Estimated by a model fitted to DFT

At the ML-estimated HSE06 level, a pair made of Se on the O site and Te on the O site in α-Al2O3 in R-3c shows a pairing energy ((Se_O–Te_O)••• formed from Se_O• + Te_O••, energy cost of separating the pair) of 0.78 eV.
According to ML-HSE06, a pair made of B on the Ge site and P on the O site in hexagonal GeO2 (remark: shallow levels aren't counted) has a (+/0) donor level below the conduction band of 2.89 eV.
At the estimated HSE06 level, interstitial Li next to interstitial vanadium (V, which isn't a vacancy) in alpha-quartz SiO2 in P3221 (remark: shallow levels aren't counted) shows a (0/−) acceptor level below the conduction band of 0.11 eV.
At the ML-HSE06 level, a pair made of Ge on the C site and interstitial O in 4H-SiC in P63mc shows a pairing energy (neutral defects, energy cost of separating the pair) of 0.02 eV.
According to ML-estimated r2SCAN, Fe migration by the interstitial mechanism in HfO2 in P21/c (monoclinic, charge +3) has a migration barrier of 3.34 eV.
At the ML-predicted HSE06 level, P on Si's site next to W on Si's site in ZrSiO4 in I41/amd shows a pairing energy ((P_Si–W_Si)′′ formed from P_Si′ + W_Si′, energy cost of separating the pair) of 0.45 eV.
According to ML-estimated HSE06, a pair made of As on the Al site and In on the Al site in AlN has a pairing energy (neutral defects, energy cost of separating the pair) of 0.12 eV.
At the ML-estimated HSE06 level, a pair made of N on the O site and interstitial F in beta-Ga2O3 shows a pairing energy ((N_O–F_i)• formed from N_O• + F_i×, energy cost of separating the pair) of 1.33 eV.
At the ML-estimated HSE06 level, a pair made of Na on the Ti site and interstitial Fe in tetragonal SrTiO3 in I4/mcm shows a pairing energy (Fermi level in the middle of the gap, energy cost of separating the pair) of 0.52 eV.
At the ML-estimated HSE06 level, interstitial Be next to interstitial Ga in wurtzite GaN in P63mc (remark: shallow levels aren't counted) shows a (3+/2+) triple donor level above the valence band of 2.51 eV.
According to ML-estimated HSE06, interstitial Na next to interstitial Ni in h-BN in P63/mmc has a pairing energy ((Na_i–Ni_i)• formed from Na_i• + Ni_i×, energy cost of separating the pair) of 0.4 eV.
At the ML-predicted HSE06 level, Au on Ge's site next to B on Ge's site in diamond-cubic Ge in Fd-3m shows a pairing energy ((Au_Ge–B_Ge)• formed from Au_Ge× + B_Ge′ + 2 h⁺, energy cost of separating the pair) of 0.07 eV.
According to ML-estimated r2SCAN, migration of the Ni_Ti–v_Ti pair in rock salt TiC in Fm-3m has a migration barrier of 4.67 eV.
According to surrogate HSE06, a pair made of Al on the Sn site and Si on the O site in rutile SnO2 (remark: shallow levels aren't counted) has a (3+/+) transition level above the valence band of 2.05 eV.
According to ML-r2SCAN, Mo diffusing interstitially in ZnSe (q=0) has a migration barrier of 0.88 eV.
According to ML-predicted HSE06, a pair made of interstitial Cu and interstitial Li in Si (remark: shallow levels aren't counted) has a (+/0) donor level above the valence band of 0.93 eV.